A fitted model's guesses for real and hypothetical materials (not first-principles results).

Calculations on R-3c LaCuO3(01-12) on R-3 CaPtF6(01-12) with ML-r²SCAN+rVV10 with HSE06 band edges (remark: this method failed a lab check) yield an electron Schottky barrier of 1.6 eV.